Machine-learning estimates, not calculations

When the Cu interstitial with substitutional K on the Hf site as its nearest neighbour in HfO2 (space group Pca21) is calculated with ML-predicted HSE06 (remark: shallow levels aren't counted), the energy of the 0/-1 transition above the valence band top is 1.41 eV.